According to ML-r2SCAN, amorphous Y$_{0.66}$Si$_{0.34}$O$_{1.43}$N$_{0.16}$ (remark: a learned potential made the glass) has a ΔE$_f$ of -3.31 eV/atom.

According to ML-RPBE, a (001)-oriented Pd$_5$InSe$_2$ surface in I4/mmm has a RPBE adsorption energy of N of 2.58 eV.

At the ML-r2SCAN+rVV10 level, amorphous Al65La27Zr8 oxide (remark: a learned potential made the glass) shows a Young's modulus (Y) of 112 GPa.

At the ML-r2SCAN, quasi-harmonic to first order level, Tb$_4$Mn$_3$Ga$_{16}$ in P4/mmm shows a mean linear thermal expansion coefficient at 300 K from r2SCAN of 15.7 ppm/K.

At the ML-r2SCAN level, ordered Hf$_{0.5}$Zr$_{0.5}$Cu in Cm shows a shear elastic modulus of 40.5 GPa.

At the ML-r2SCAN level, amorphous (SiO$_2$)$_{0.765}$(K$_2$O)$_{0.16}$(B$_2$O$_3$)$_{0.043}$(Na$_2$O)$_{0.031}$ (remark: a learned potential made the glass) shows a static dielectric constant of 5.39.

At the ML-r2SCAN+U level, MgTiTeO$_6$ in P$\bar{1}$ shows a hole mass of 4.9 m₀.

At the ML-r2SCAN level, a (11$\bar{2}$0)-oriented Cs$_2$Ag$_8$Se$_3$S$_3$ surface in P$\bar{3}$1m shows a surface formation energy of 0.25 J/m².

At the ML-r2SCAN+U and HSE06 level, Bi$_{25}$FeO$_{39}$ in P1 shows an ε(0) of 43.6.

According to ML-HSE06 + SOC, In0.25Ga0.75N/Mg0.375Cd0.0625Zn0.5625O on In0.25Ga0.75N(0001) (remark: this method failed a lab check) has a conduction band offset of Mg$_{0.375}$Cd$_{0.0625}$Zn$_{0.5625}$O with respect to In$_{0.25}$Ga$_{0.75}$N of 0.61 eV.

According to ML-r2SCAN, La$_3$Gd$_2$GaO$_9$ in Aem2 (evaluated at temperature T = 300 K) has an isotopically pure lattice thermal conductivity of 2.49 W m⁻¹ K⁻¹.

According to ML-HSE06, Be$_7$Mn$_2$O$_{11}$ in P2$_1$ has a predicted band-gap energy of 3.51 eV.

At the ML-HSE06 + SOC level, Zn0.125Cd0.875S0.5Te0.5/GaAs0.5Sb0.5 on GaSb(110) (remark: this method failed a lab check) shows a conduction band offset of GaAs$_{0.5}$Sb$_{0.5}$ with respect to Zn$_{0.125}$Cd$_{0.875}$S$_{0.5}$Te$_{0.5}$ of -0.27 eV.

At the ML-DD-RSH-CAM level, S vacancy in CuInHfSeS2 in Cmcm (remark: further charges may be stable) shows an ε(0/1−) − E$_v$ of 1.12 eV.

According to ML-r2SCAN, Y$_6$NiRh$_5$ in Cmmm has a ħω_p of 4.27 eV.

According to ML-r2SCAN+rVV10 with HSE06 band edges, BaMoO$_3$(100) deposited on KAgO(110) (remark: this method failed a lab check) has a Schottky barrier height for electrons of 0.31 eV.

At the ML-r2SCAN level, a (0001)-oriented La$_5$Zn$_3$ surface in P$\bar{3}$ shows a workfunction of 2.82 eV.

According to ML-r2SCAN+U, the (023) surface of InTiF6 in P-1 (from the bulk band edges) has an ionization potential (IP) of 6.35 eV.

According to ML-HSE06, RaRhAtO$_6$ in P312 has a predicted band-gap energy of 1.56 eV.

According to ML-r2SCAN, amorphous SiO2/HfO2 with an oxide layer of 50% Cs and 50% Pa (remark: a learned potential made the glass; this method failed a lab check; the HfO2 is largely crystalline) has a threshold voltage shift ΔV$_{th}$ of -0.930 V.

According to ML-r2SCAN+rVV10 with HSE06 band edges, a substitutional Cl impurity at the S site ($\mathrm{Cl_{S}}$) in V$_2$S$_9$ in P$\bar{1}$ (in the growth environment that most promotes this defect) (remark: further charges may be stable) has a defect formation energy E^f for a mid-gap Fermi level of 0.34 eV.

According to ML-r2SCAN+rVV10, a neutral missing S atom ($\mathrm{V_{S}}$) in Zr$_2$SnGeS$_6$ in C2 (sulfur-rich environment) has a ΔE$_f$ of 2.89 eV.

According to ML-r2SCAN, a neutral N vacancy in La2MoN3 in Immm (N-rich) has a ΔE$_f$ of 1.90 eV.

According to ML-r2SCAN with hybrid band edges, amorphous Pr0.8Zr0.2B1.6 on 4H-SiC (remark: a learned potential made the glass; this method failed a lab check; 4f levels left out) has a conduction band discontinuity (Pr$_{0.8}$Zr$_{0.2}$B$_{1.6}$ relative to 4H-SiC) of -0.14 eV.

According to ML-HSE06, a (010)-oriented surface of La$_2$Sn$_2$O$_7$ (lanthanum stannate) in C2/m (from the bulk band edges) has an ionization potential (IP) of 6.45 eV.

At the ML-HSE06 + SOC level, the interface of GaAs$_{1-x}$P$_x$ (x = 0.3125) with Al$_{0.25}$Ga$_{0.75}$As$_{0.75}$Sb$_{0.25}$, (001) orientation, at the in-plane lattice constant of GaAs (remark: this method failed a lab check) shows a conduction band offset of Al$_{0.25}$Ga$_{0.75}$As$_{0.75}$Sb$_{0.25}$ with respect to GaAs$_{0.6875}$P$_{0.3125}$ of 0.08 eV.

At the ML-r2SCAN level, RuPt on HfO$_2$ (remark: a learned potential made the glass; this method failed a lab check) shows an effective work function of 4.81 eV.

According to ML-r2SCAN, a (12$\bar{1}$)-oriented Sr$_3$Fe$_4$O$_9$ surface in Pm has a surface formation energy of 1.05 J/m².

At the ML-r2SCAN+rVV10 level, monolayer PtTe$_2$/Au(100) shows a work per unit area to rigidly separate the interface of 1.06 J/m².

According to ML-r2SCAN, a (100)-oriented Co$_{17}$Al$_{15}$ surface in P4/mmm has a surface formation energy of 2.54 J/m².

According to ML-r2SCAN, BaLa2Ga6 in P6/mmm has a predicted band-gap energy of 0.00 eV.

At the ML-r2SCAN level, a (100)-oriented La$_5$Hf$_2$Ga$_7$B$_{16}$ surface in Pm shows a surface formation energy of 1.24 J/m².